Estimates for ideal, clean interfaces

compound, method, remark, work of separation [J m-2]
Pm-3n V3Ge(111) on Fm-3m Ac(111), ML-r2SCAN+rVV10, -, 2.7
cubic HfRu(110) on top of orthorhombic scandium(III) selenide (001), ML-r2SCAN+rVV10, this method failed a lab check: work of separation, 1.7
cubic vanadium nitride (100) on top of cubic SrTl(110), ML-r2SCAN+rVV10, -, 1.2
cubic PtSn₂(110) on top of cubic scandium monosulfide (100), ML-r2SCAN+rVV10, -, 1.1
B2 HoRh(100) on top of orthorhombic platinum silicide (101), ML-r2SCAN+rVV10, -, 3.9
orthorhombic Ru₅Si₃(110) on top of tetragonal lanthanum oxyfluoride (100), ML-r2SCAN+rVV10, this method failed a lab check: work of separation, 1.5
R-3m PtCoO2(01-12) on Pm-3m FeNi3(110), ML-r2SCAN+rVV10, -, 3
rock-salt indium monotelluride (100) on top of tetragonal diiron boride (001), ML-r2SCAN+rVV10, -, 2.4
cubic MgRh₂O₄(110) on top of rhombohedral boron subphosphide (101̄1), ML-r2SCAN+rVV10, -, 3.9
Ga(010) on Si-ended CoSi(111) (FeSi structure), ML-r2SCAN+rVV10, "this method has passed no lab check, and failed one on pairs that react", 2.9
orthorhombic dimolybdenum carbide (010) on top of tetragonal copper gallium diselenide (101), ML-r2SCAN+rVV10, this method failed a lab check: work of separation, 2.5
tetragonal cadmium germanium arsenide (110) on top of tetragonal cadmium tin phosphide (110), ML-r2SCAN+rVV10, -, 1.5